Approximate values from a learned model for possibly hypothetical materials:

Crystal, Space group, Case, Functional, Remark, Result
In₀.₁₈₇₅Al₀.₇₅Ga₀.₀₆₂₅As–AlₓGa₁₋ₓAs (x = 0.25) heterointerface on GaAs(001), -, -, ML-HSE06+SOC, this method failed a lab check, CBM of Al₀.₂₅Ga₀.₇₅As relative to In₀.₁₈₇₅Al₀.₇₅Ga₀.₀₆₂₅As 0.00 eV
LaHO (lanthanum oxyhydride), F4̄3m, (110) slab, ML-DFT-r2SCAN, -, ionisation energy 4.55 eV
Zn₃O(SO₄)₂ (zinc oxysulfate), P2₁/m, C substituting for O (C_O), ML-DFT-HSE06, further charges may be stable, transition level ε(+/0) measured from the VBM 2.45 eV
Ru₄InMgCu₂, I4̄2m, -, ML-r2SCAN+rVV10, -, shear modulus G 61 GPa
bilayer HfTiS₄, -, -, ML-r2SCAN+rVV10, this method failed a lab check, work of separation 0.291 J m-2
MgLa/germanium(111), -, -, ML-r2SCAN with HSE06 band edges, this method failed a lab check, electron injection barrier 0.47 eV
ordered GaAs₀.₅P₀.₅, I4̄2d, Cd at an interstitial site (Cdᵢ), "an ML model of the study of a defect (r2SCAN, against HSE06's band edges)", further charges may be stable, "formation energy of the defect with the Fermi level at mid-gap, under growth conditions that favour it 3.41 eV"
La, P63/mmc, dilute W solute, ML-DFT-r2SCAN, -, enthalpy of solution from the pure element 1.89 eV
film of monoclinic dicopper tin trisulfide (010) on tetragonal CdZnTe₂(100) [zincblende (110)], -, -, ML-r2SCAN+rVV10 with HSE06 band edges, -, VBM of Cu₂SnS₃ relative to CdZnTe₂ 0.12 eV
TiBi₂O₅, Pnma, -, ML-DFT-r2SCAN, -, effective mass of electrons 0.96 mₑ
ThAc₂RaB₄O₁₂, P4₂/mnm, -, ML-DFT-r2SCAN, -, bulk elastic modulus 110 GPa
In₂ZnMg₂, Cccm, -, ML-DFT-r2SCAN, -, plasma frequency ωp 7.79 eV
Li2FeSnO4, Pmn21, at 300 K, ML-r2SCAN+U, -, monoisotopic lattice thermal conductivity 10.0 W/m-K
"a-HfO₂ with a crystalline PdRe overlayer, with 2 O/nm² at the interface", -, -, ML-DFT-r2SCAN, a learned potential made the glass; this method failed a lab check, effective metal work function 4.80 eV
titanium aluminide (101) deposited on calcium molybdate (001), -, -, ML-r2SCAN+rVV10, this method failed a lab check, work of separation 1.80 J m-2
a-HfSiO₄ with a largely disordered AgAl overlayer, -, -, ML-DFT-r2SCAN, a learned potential made the glass, unrelaxed work of adhesion 1.20 J m-2